# Approximate values from a learned model for real and hypothetical materials

compound	space group	theory	Poisson ratio
monoclinic Nb2Pa2Si2C	C2/m, #12	ML-r²SCAN	0.271
monoclinic La6N5S	C2/m, #12	ML-r2SCAN+rVV10	0.272
monoclinic LaTiTaN3	P21/m, #11	ML-r²SCAN	0.264
monoclinic Rb4Ba3Zn2Bi10	C2/m, #12	ML-r2SCAN+rVV10	0.272
monoclinic Y4Ni2SnGe4	C2/m, #12	ML-r²SCAN	0.255
tetragonal Ba2Mg14In5Pt15Au4	P4/mmm, #123	ML-r²SCAN	0.330
SnTi3S8	Pmm2	ML-r2SCAN+rVV10	0.253
trigonal Sc4Ge4Mo3Pt6	P-3m1, #164	ML-r²SCAN	0.317